Learned estimates of DFT results for known or invented materials (not first-principles results).

Calculations on Si33.21Zr0.68O62.81N3.31 glass with ML-r2SCAN+rVV10 (remark: a learned potential made the glass) yield a formation energy E_f of -2.9 eV per atom.
Calculations on cubic Fe(100)/bcc W(111) with ML-r2SCAN+rVV10 (remark: this method failed a lab check) yield an interfacial work of separation of 5.4 J/m2.
With ML-r²SCAN, we obtain for Ca2HfPt3Ge4 in P-4m2, tetragonal an estimated E_gap of 0.0 eV.
Calculations on a neutral Sc monovacancy (V_Sc) in MnScMoO4 in Imma, orthorhombic (under scandium-rich conditions) with ML-r2SCAN+U yield a ΔEf of 8.1 eV.
With ML-HSE06, we obtain for YMgBrF7 in R3 an ion-clamped dielectric constant of 2.2.
With ML-r²SCAN, we obtain for the (20-1) surface of Li3Ce2YSe6 in C2/m a surface formation energy of 0.4 J/m2.
With ML-r2SCAN, quasi-harmonic to first order, we obtain for YFeRhGa2 in I-4m2, tetragonal a r²SCAN orientation-averaged coefficient of linear thermal expansion at 300 K of 10 10⁻⁶/K.
Calculations on BaAgYS3 in P21/m, monoclinic with ML-r2SCAN+rVV10 (remark: without LO-TO splitting) yield a top zone-centre optical mode of 290 1/cm.
With ML-r²SCAN, we obtain for HoBi2O4F in P4/mmm, tetragonal (temp. 300 K) an isotope-pure lattice thermal conductivity (LTC) of 6 W/mK.
Calculations on a Te monovacancy (V_Te) in BaCo2Te4 in Fd-3m, cubic with ML-r2SCAN with HSE06 band edges (remark: further charges may be stable) yield a trap level Et − Ev (+1/0) of 0.6 eV.
With ML-r2SCAN+rVV10, we obtain for C15 ScNi2(111)/rhombohedral Bi2Te3(0001) (remark: this method failed a lab check) an interfacial work of separation of 2.1 J/m2.
With ML-r2SCAN+rVV10, we obtain for C4H6Cs2Mo4N6O13 in P-1 an electron effective mass m* of 15 m₀.
Calculations on Fr4CsI5 in Immm, orthorhombic with ML-r2SCAN+rVV10 yield an electron effective mass m* of 0.3 m₀.
With ML-HSE06, we obtain for La3NiInO7 in P63, hexagonal an estimated E_gap of 3.9 eV.
Calculations on a TaB/InAs(110) Schottky junction with ML-r²SCAN yield an interface energy per unit area of 1.9 J/m2.
With ML-r²SCAN, we obtain for the Sr3Os–HfO2 interface (remark: a learned potential made the glass) an unrelaxed work of separation of 2.5 J/m2.